Approximate values from a learned model for materials that may not exist:

[ML-r2SCAN+rVV10] cubic GeTe(110) deposited on hexagonal Ru(0001) (remark: this method failed a lab check): work of separation W_sep = 2.65 J m-2